tantalum containing dissolved nickel at 750 kelvin | ML-DFT (r2SCAN) | free energy of grain boundary segregation: -1.3 eV
platinum containing dissolved bismuth at 750 kelvin | ML-DFT (r2SCAN) | free energy of grain boundary segregation: -0.7 eV
Sr in Ti at 550 K | ML-DFT (r2SCAN) | free energy of grain boundary segregation: -0.5 eV
In in Rh at 700 K | ML-DFT (r2SCAN) | free energy of grain boundary segregation: -0.5 eV